Machine-learning estimates, not calculations

## hexagonal Cd(0001) on α-B₆O(101̄1)
estimated r2SCAN+rVV10 results
remark: this method failed a lab check: work of separation
work of separation: 1.82 J/m²

## cubic V₃Si(110) on mullite-type Bi₂Al₄O₉(100)
estimated r2SCAN+rVV10 results
remark: this method failed a lab check: work of separation
work of separation: 2.32 J/m²

## body-centered cubic Mo(110) on tetragonal Ta₅Ge₃(110)
estimated r2SCAN+rVV10 results
work of separation: 5.15 J/m²

## Pd(001) on Li2CO3(001) (zabuyelite structure)
estimated r2SCAN+rVV10 results
remark: this method failed a lab check: a work of adhesion's change between two substrates
work of separation: 0.55 J/m²

## R-3c TeO3(0001) on P-3m1 CaO2H2(0001)
estimated r2SCAN+rVV10 results
work of separation: 0.79 J/m²

## orthorhombic BaBr₂(001) on trigonal SrZn₂P₂(0001)
estimated r2SCAN+rVV10 results
work of separation: 0.42 J/m²

## anti-K2NiF4-type Ca₄P₂O(001) on tetragonal Ba₂OTe(001)
estimated r2SCAN+rVV10 results
work of separation: 0.43 J/m²

## P6/mmm AlB2(10-11) on P21/c As2S3(010)
estimated r2SCAN+rVV10 results
remark: this method failed a lab check: work of separation
work of separation: 0.93 J/m²

## Li(110) on BaO-ended BaTiO3(001) (cubic perovskite structure)
estimated r2SCAN+rVV10 results
remark: this method failed a lab check: a work of adhesion's change between two substrates
work of separation: 0.52 J/m²

## Pm-3m MgPd(110) on Fm-3m VN(100)
estimated r2SCAN+rVV10 results
work of separation: 1.61 J/m²

## kesterite-type Cu₂ZnSnS₄(001) on orthorhombic K₂Se₃(010)
estimated r2SCAN+rVV10 results
work of separation: 1.09 J/m²

## Cmcm YGe3(010) on P63/mmc Os(10-10)
estimated r2SCAN+rVV10 results
work of separation: 4.48 J/m²